Surrogate-model predictions for materials that may not exist.

With ML-r²SCAN+rVV10, we obtain for the (100) surface of KLi3Hg2I8 in P21 (from the bulk band edges) an ionization potential (IP) of 6.49 eV.

With ML-r²SCAN, we obtain for TbNiSi in Pnma (remark: 4f levels left out) a predicted band-gap energy of 0.00 eV.

Calculations on an ordered Ca0.5Ba0.5F2(001) slab in Pnma, No. 62 with ML-r²SCAN yield an ionization potential (IP) of 7.48 eV.

Calculations on the interchange of one Zn atom and one Sr atom in SrZn2 in Imma, No. 74 (charge: 0) with ML-r²SCAN yield a formation energy of a close antisite pair of 2.42 eV.

With ML-HSE, we obtain for Co2Mn3O12Pb2W in Pnc2, No. 30 a predicted band-gap energy of 1.91 eV.

Calculations on AlPtSe4 in P2/m, No. 10 with ML-HSE yield a predicted band-gap energy of 0.00 eV.

With ML-r²SCAN, we obtain for CaCuNpSe3 in Cmcm, No. 63 a predicted band-gap energy of 0.70 eV.

Calculations on C4LaMnSm2W2 in C2/m, No. 12 with ML-r²SCAN (remark: 4f levels left out) yield a predicted band-gap energy of 0.00 eV.

Calculations on ZnAu2SiS4 in I-42m with ML-HSE06 with spin-orbit coupling where it matters, over all directions yield a conduction-band effective mass of 0.204 m₀.

Calculations on a GeTi2(111) slab in Pbcn, No. 60 with ML-r²SCAN yield an electron work function of 3.84 eV.

With ML-HSE, we obtain for Ga3BO6 in Pnma a predicted band-gap energy of 5.08 eV.

With ML-r²SCAN+rVV10, we obtain for a GeO2(100) slab in Ibam, No. 72 a surface energy γ of 0.94 J/m2.